Sr3Al2P4 (space group C2/c), Si on P's site
functional: ML-r2SCAN with HSE06 band edges
remark: further charges may be stable
(0/-) level's depth below the conduction band minimum: 1.20 eV

sodium aluminum hexahydride (space group P2_1/c), point defect Ni_Al
functional: ML-r2SCAN with HSE06 band edges
remark: further charges may be stable
(0/-) level's depth below the conduction band minimum: 1.97 eV

cadmium silicon phosphide chalcopyrite, point defect Zn_Cd
functional: ML-r2SCAN with HSE06 band edges
remark: further charges may be stable
(0/-) level's depth below the conduction band minimum: 0.01 eV

CuZn2(AsO4)2 (space group P21/c), N on O's site
functional: ML-r2SCAN with HSE06 band edges
remark: further charges may be stable
(0/-) level's depth below the conduction band minimum: 1.82 eV

Sr5Ga6O14 (space group P2_1/c), point defect F_O
functional: ML-r2SCAN with HSE06 band edges
remark: further charges may be stable
(0/-) level's depth below the conduction band minimum: 0.72 eV

hafnia (space group P2_1/c), point defect Al_Hf
functional: ML-r2SCAN with HSE06 band edges
remark: further charges may be stable
(0/-) level's depth below the conduction band minimum: 4.64 eV

InAl2As3 (space group Cc), point defect Mg_In
functional: ML-r2SCAN+rVV10 with HSE06 band edges
remark: further charges may be stable
(0/-) level's depth below the conduction band minimum: 2.00 eV

BaScBS4 (space group P2_1/m), point defect Va_Sc
functional: ML-r2SCAN with HSE06 band edges
remark: further charges may be stable
(0/-) level's depth below the conduction band minimum: 1.82 eV

ZnGeAsP (space group Cc), vanadium-for-germanium substitution
functional: ML-hybrid DFT (HSE06)
remark: further charges may be stable
(0/-) level's depth below the conduction band minimum: 1.16 eV

samarium niobate (space group C2/c), point defect Cr_Nb
functional: ML-DD-RSH-CAM
remark: further charges may be stable; 4f levels left out
(0/-) level's depth below the conduction band minimum: 2.89 eV

BeGeN2 (space group I-42d), point defect Ir_Ge
functional: ML-hybrid DFT (HSE06)
remark: further charges may be stable
(0/-) level's depth below the conduction band minimum: 1.21 eV

Zn2TeSe (space group Cm), point defect Te_Zn
functional: ML-r2SCAN+rVV10 with HSE06 band edges
remark: further charges may be stable
(0/-) level's depth below the conduction band minimum: 0.70 eV

germanium monosulfide (space group R3m), point defect Ge_i
functional: ML-r2SCAN+rVV10 with HSE06 band edges
remark: further charges may be stable
(0/-) level's depth below the conduction band minimum: 0.32 eV

BaBiSbO6 (space group P-31c), C on O's site
functional: ML-DD-RSH-CAM
remark: further charges may be stable
(0/-) level's depth below the conduction band minimum: 0.88 eV

CuMg2AlO4 (space group I-42m), interstitial H
functional: ML-r2SCAN with HSE06 band edges
remark: further charges may be stable
(0/-) level's depth below the conduction band minimum: 0.59 eV

Ag2In4Te13 (space group P2_1/c), point defect N_Te
functional: ML-r2SCAN with HSE06 band edges
remark: further charges may be stable
(0/-) level's depth below the conduction band minimum: 1.00 eV

Cd2TeSe (space group P-4m2), point defect C_Te
functional: ML-hybrid DFT (HSE06)
remark: further charges may be stable
(0/-) level's depth below the conduction band minimum: 0.78 eV

clinobarylite (BaBe2Si2O7), point defect Ni_Be
functional: ML-r2SCAN with HSE06 band edges
remark: further charges may be stable
(0/-) level's depth below the conduction band minimum: 2.53 eV

Be2GeSiAs4 (space group I-4), point defect Va_As
functional: ML-hybrid DFT (HSE06)
remark: further charges may be stable
(0/-) level's depth below the conduction band minimum: 0.33 eV

C4H7ClN2Na2O4Se (space group Imma), point defect Va_C
functional: ML-hybrid DFT (HSE06)
remark: further charges may be stable
(0/-) level's depth below the conduction band minimum: 1.84 eV

SrCuSbOSe2 (space group P2_1/m), point defect N_O
functional: ML-r2SCAN with HSE06 band edges
remark: further charges may be stable
(0/-) level's depth below the conduction band minimum: 1.85 eV

SnSe2 (space group I-42d), Se vacancy
functional: ML-r2SCAN+rVV10 with HSE06 band edges
remark: further charges may be stable
(0/-) level's depth below the conduction band minimum: 0.44 eV

La2W2O9 (space group P-1), point defect H_i
functional: ML-DD-RSH-CAM
remark: further charges may be stable
(0/-) level's depth below the conduction band minimum: 0.60 eV

SrBe(OH)4 (space group C2/m), point defect N_O
functional: ML-hybrid DFT (HSE06)
remark: further charges may be stable
(0/-) level's depth below the conduction band minimum: 3.47 eV

Sr2AgP (space group R-3m), vanadium-for-silver substitution
functional: ML-r2SCAN+rVV10 with HSE06 band edges
remark: further charges may be stable
(0/-) level's depth below the conduction band minimum: 0.01 eV

Cd3NiS4 (space group P21), S on Ni's site
functional: ML-DD-RSH-CAM
remark: further charges may be stable
(0/-) level's depth below the conduction band minimum: 0.85 eV

BaCu6As2S8 (space group Pbcm), K on Ba's site
functional: ML-r2SCAN with HSE06 band edges
remark: further charges may be stable
(0/-) level's depth below the conduction band minimum: 1.90 eV

RhSbAs (space group P2_1/c), point defect Ge_As
functional: ML-hybrid DFT (HSE06)
remark: further charges may be stable
(0/-) level's depth below the conduction band minimum: 0.56 eV

MgSb2O4 (space group P4_2/mbc), point defect Cl_O
functional: ML-hybrid DFT (HSE06)
remark: further charges may be stable
(0/-) level's depth below the conduction band minimum: 0.18 eV

silicon (space group P6_3/mmc), point defect La_Si
functional: ML-hybrid DFT (HSE06)
remark: further charges may be stable
(0/-) level's depth below the conduction band minimum: 0.66 eV

KCu4AsS4 (space group P2_1), point defect P_S
functional: ML-DD-RSH-CAM
remark: further charges may be stable
(0/-) level's depth below the conduction band minimum: 1.90 eV